A fitted model's guesses for real and hypothetical materials (not calculations):

Formula; Space group; Functional; Result
Na-Er-Zn-Re compound Na2ErZn3Re2; #123; ML-DFT-r2SCAN; plasma frequency 4.1 eV
La10Ga3Ge3; P-62m; ML-DFT-r2SCAN; plasma frequency 1.4 eV
BaCuIn2; Cmcm; ML-DFT-r2SCAN; plasma frequency 3.9 eV
Zr4SnAl; Cmmm; ML-DFT-r2SCAN; plasma frequency 3.5 eV
Mo-Ir compound MoIr2; #139; ML-DFT-r2SCAN; plasma frequency 6.7 eV
Zn28Tl2LuLa35Ca8; #6; ML-DFT-r2SCAN; plasma frequency 1.5 eV
Pt3Co2VTiMg; #8; ML-DFT-r2SCAN; plasma frequency 2.7 eV
Ru-Rh-In compound RuRh3In4; #123; ML-DFT-r2SCAN; plasma frequency 4.3 eV
Ga16Zn4Sc3Mg6La3; #156; ML-DFT-r2SCAN; plasma frequency 3.0 eV
ordered Ba0.2Sr0.4Ca0.4; #127; ML-DFT-r2SCAN; plasma frequency 1.7 eV
Mn-Al-Zn-Au compound Mn2AlZnAu3; #189; ML-DFT-r2SCAN; plasma frequency 5.0 eV
Ti2Zr2GeSi; #99; ML-DFT-r2SCAN; plasma frequency 3.3 eV
Sr-Ag-Ga-Sn compound SrAg2GaSn; #107; ML-DFT-r2SCAN; plasma frequency 5.4 eV
Mg-Sc-Al-Au compound Mg10Sc15Al5Au2; #5; ML-DFT-r2SCAN; plasma frequency 1.7 eV
LaIn2; Imma; ML-DFT-r2SCAN; plasma frequency 3.1 eV
Ir-In-Sn compound Ir2InSn; #4; ML-DFT-r2SCAN; plasma frequency 3.0 eV
La9Ge28Pt12Rh17; #156; ML-DFT-r2SCAN; plasma frequency 2.6 eV
Rh4PdZn5VTi; #8; ML-DFT-r2SCAN; plasma frequency 2.5 eV
CaNi2Fe9; P6/mmm; ML-DFT-r2SCAN; plasma frequency 4.3 eV
YNbAl4; R3; ML-DFT-r2SCAN; plasma frequency 1.4 eV
GaAu12Zn3; P4/mmm; ML-DFT-r2SCAN; plasma frequency 7.1 eV
Ni2BeGa; P4/mmm; ML-DFT-r2SCAN; plasma frequency 6.6 eV
Ca-Ag-Zn compound CaAg3Zn8; #51; ML-DFT-r2SCAN; plasma frequency 5.2 eV
Y-Pt compound Y3Pt5; #164; ML-DFT-r2SCAN; plasma energy in r2SCAN 3.4 eV